Machine-learning estimates, not calculations

Within ML-HSE, a Mg–Cr defect pair ($\mathrm{Mg_{Hf}}$–$\mathrm{Cr_{i}}$) in monoclinic hafnium dioxide [P2$_{1}$/c, #14] is found to have an association energy (($\mathrm{Mg_{Hf}}$–$\mathrm{Cr_{i}}$)[3-] formed from $\mathrm{Mg_{Hf}}$[2-] + $\mathrm{Cr_{i}}$[-], energy released on pairing) of 0.04 eV. Within estimated r²SCAN, S migration by the interstitial mechanism in SiC [F-43m] (3C, charge +1) is found to have a migration barrier of 1.85 eV.